A fitted model's guesses for real and hypothetical materials (not calculations)

Formula & Symmetry & System & Functional & Remark & Result \\
\hline
Pm-3m NbIr3(111) on P63/mmc Ti3AlC2(0001) & - & - & ML-r2SCAN+rVV10 & - & work function of NbIr3 minus that of Ti3AlC2 0.7 eV \\
PdAgAl11Mg5Y & P2/m & - & ML-DFT (r2SCAN) & - & Im ε_inter at ħω = 0.75 eV 86 \\
GaAgGeSe4 & I-4 & - & ML-r2SCAN shifted to the HSE06 gap & - & estimated offset of the absorption onset above the band gap 0.09 eV \\
C6H20N2O9Pt & P-1 & - & ML-hybrid DFT (HSE06) & - & optical polarizability 26 Å³ per formula unit \\
Ni9CuSr2B3 & I4mm & - & ML-DFT (r2SCAN) & - & Im ε_inter at ħω = 0.75 eV 55 \\
RbNbS2 & P63/mmc & - & ML-DFT (r2SCAN) & - & estimated volume deformation potential of the minimum direct band gap -1.9 eV \\
Cr3FeTe6 & P-31c & - & ML-DFT (r2SCAN) & - & average volume per atom 25 Å³ per atom \\
RhZrCd2 & P4/mmm & - & ML-DFT (r2SCAN) & - & elastic modulus (E) 106 GPa \\
BaCaMnF7 & P21/c & - & ML-r2SCAN+U & - & estimated hydrostatic deformation potential of the gap (dE_g/dlnV) 0.9 eV \\
La5Si3 on 3C-SiC(001) & - & - & ML-r2SCAN with HSE06 band edges & this method failed a lab check & φ_Bp 1.8 eV \\
Hf7Cd2O16 & R-3 & - & ML-DFT (r2SCAN) & - & m_h* (∥ c) 5 mₑ \\
MoLaO4H & C2/m & (110) slab & ML-DFT (r2SCAN) & - & directionally averaged tensile surface stress 0.6 N/m \\